Rough figures, taken from calculations and perturbed at random

Q: What does approximate HSE06 give for a complex of platinum at a silicon site and an extra, interstitial hydrogen atom in diamond cubic Si (remark: at or just beyond a band edge in HSE06)?
A: The -1/-2 level, VBM-referenced is 1.37 eV.

Q: What does approximate HSE06 give for magnesium in place of one aluminum atom next to a vacant aluminum site in theta-Al2O3 (space group C2/m) (remark: Mg_Al–v_Al can rearrange into a lower defect)?
A: The thermodynamic charge transition level (-1/-2) from the valence band is 1.94 eV.

Task: estimate the approximate HSE06 result for fluorine on the oxygen site paired with substitutional tin on the silicon sublattice in alpha-quartz SiO2.
Answer: E(+1/0) − E_VBM 3.98 eV

Q: What does approximate HSE06 give for Y on the Ge sublattice directly beside the Al-on-Ge substitution in quartz-type GeO2 (remark: Al_Ge–Y_Ge can rearrange into a lower defect)?
A: The 0/-1 level, VBM-referenced is 2.6 eV.

Q: What does approximate HSE06 give for substitutional B on the Si sublattice next to N substituting for O in sinoite (Si2N2O)?
A: The transition level for 0/-1 relative to the VBM is 2.14 eV.

Q: What does approximate HSE06 give for a complex of Ga in place of one Al atom and a N atom at an interstitial site in wurtzite AlN (space group P63mc)?
A: The 0/-1 thermodynamic level (from VBM) is 3.28 eV.

Task: estimate the approximate HSE06 result for substitutional Al on the Hf sublattice next to W substituting for Hf in HfZrO4 (space group Pc) (an ordered alloy).
Answer: thermodynamic charge transition level (-1/-2) from the valence band 4.65 eV

Q: What does approximate HSE06 give for a vacancy on the Si sublattice with O at an interstitial site as its nearest neighbour in beta-Si3N4 (remark: v_Si–O_i(-1) can rearrange into a lower defect; v_Si–O_i(-2) can rearrange into a lower defect; v_Si–O_i can rearrange into a lower defect)?
A: The energy of the -1/-2 transition above the valence band top is 2.08 eV.

Q: What does approximate HSE06 give for the first-neighbour pair formed by C occupying one N site and interstitial Ga in wurtzite GaN (space group P63mc)?
A: The energy of the +2/0 transition above the valence band top is 2.36 eV.

Q: What does approximate HSE06 give for N on Se's site in bulk 2H-WSe2?
A: The 0/-1 charge-state transition energy above the VBM is 0.22 eV.

Task: estimate the approximate HSE06 result for Nb at a Zr site next to a H interstitial in monoclinic ZrO2.
Answer: -1/-2 level, VBM-referenced 4.47 eV

Q: What does approximate HSE06 give for Al on Hf's site next to interstitial Cu in monoclinic HfO2?
A: The thermodynamic +3/+2 level above the valence band is 0.67 eV.

Q: What does approximate HSE06 give for a missing Sb atom beside a Ga atom occupying a Sb site in zinc-blende GaSb (space group F-43m) (remark: Ga_Sb–v_Sb(-3) can rearrange into a lower defect; the host may rearrange around Ga_Sb–v_Sb(-3); Ga_Sb–v_Sb can rearrange into a lower defect)?
A: The (-1/-3) level measured from the valence band maximum is 0.68 eV.

Q: What does approximate HSE06 give for As on C's site in C (space group Fd-3m)?
A: The thermodynamic +1/0 level above the valence band is 5.32 eV.